Estimated by a model fitted to DFT

crystal; symmetry; system; method; result
α-quartz SiO₂; P3₂21, #154; F–vacancy defect pair (Fᵢ–v_O); ML-estimated HSE06 hybrid DFT; binding energy E_b (energy released on pairing) for v_O²⁺ + Fᵢ¹⁻ ⇌ (v_O-Fᵢ)¹⁺ 4.79 eV
zinc-blende SiGe; F4̄3m, #216; vacancy–O defect pair (v_Ge–O_Ge), alloy in an ordered configuration; ML-HSE06 hybrid DFT; binding energy E_b (energy released on pairing) for neutral pair from neutral constituents 1.8 eV
GaN; -; Sc–Cu defect pair (Sc_Ga–Cu_Ga); ML-predicted HSE06 hybrid DFT; binding energy E_b (energy released on pairing) for Cu_Ga²⁻ + Sc_Ga⁰ ⇌ (Cu_Ga-Sc_Ga)²⁻ 0.08 eV
wurtzite AlN; P63mc; C on N's site next to Mn on Al's site; ML-predicted HSE06 hybrid DFT; binding energy E_b (energy released on pairing) for Fermi energy at the conduction band edge -0.81 eV
diamond cubic Si; Fd-3m; Be on Si's site next to Ca on Si's site; ML-estimated HSE06 hybrid DFT; binding energy E_b (energy released on pairing) for Be_Si²⁻ + Ca_Si¹⁺ ⇌ (Be_Si-Ca_Si)¹⁻ 1.66 eV
m-HfO₂; -; W–Cd defect pair (W_Hf–Cd_Hf); surrogate HSE06 hybrid DFT; binding energy E_b (energy released on pairing) for neutral pair from neutral constituents 5.22 eV
4H-SiC; P6₃mc, #186; F–Bi defect pair (F_Si–Bi_Si); ML-HSE06 hybrid DFT; binding energy E_b (energy released on pairing) for Fermi energy at the conduction band edge 1.54 eV
ZnO; -; Li–I defect pair (Liᵢ–I_O); surrogate HSE06 hybrid DFT; binding energy E_b (energy released on pairing) for I_O¹⁺ + Liᵢ¹⁺ ⇌ (I_O-Liᵢ)²⁺ -0.27 eV
InGaZnO4; P2/m; Mn on Ga's site next to a vacancy of O, an ordered alloy; surrogate HSE06 hybrid DFT; binding energy E_b (energy released on pairing) for neutral pair from neutral constituents 0.04 eV
α-Al₂O₃; -; Li–vacancy defect pair (Liᵢ–v_Al); surrogate HSE06 hybrid DFT; binding energy E_b (energy released on pairing) for v_Al²⁺ + Liᵢ¹⁺ ⇌ (v_Al-Liᵢ)³⁺ 0.49 eV
CuAu-I ordered InGaAs2; P-4m2; C on As's site next to Mn on Ga's site, an ordered alloy; estimated HSE06 hybrid DFT; binding energy E_b (energy released on pairing) for Fermi energy at the conduction band edge -0.33 eV
beta-Ga₂O₃; -; Cl–Be defect pair (Clᵢ–Be_Ga); ML-HSE06 hybrid DFT; binding energy E_b (energy released on pairing) for Fermi energy at the conduction band edge 0.29 eV
GaAs; -; N–S defect pair (Nᵢ–S_As); estimated HSE06 hybrid DFT; binding energy E_b (energy released on pairing) for neutral pair from neutral constituents 1.53 eV
hexagonal La2O3; P-3m1; F on O's site next to interstitial C; ML-estimated HSE06 hybrid DFT; binding energy E_b (energy released on pairing) for F_O¹⁻ + Cᵢ²⁻ ⇌ (F_O-Cᵢ)³⁻ 0.89 eV
molybdenite (MoS₂); P6₃/mmc, #194; Mg–C defect pair (Mg_Mo–C_S); ML-predicted HSE06 hybrid DFT; binding energy E_b (energy released on pairing) for Fermi energy at mid-gap 0.65 eV
Ge; -; Sb–Ga defect pair (Sb_Ge–Ga_Ge); ML-HSE06 hybrid DFT; binding energy E_b (energy released on pairing) for Ga_Ge¹⁻ + Sb_Ge¹⁺ ⇌ (Ga_Ge-Sb_Ge)⁰ 0.44 eV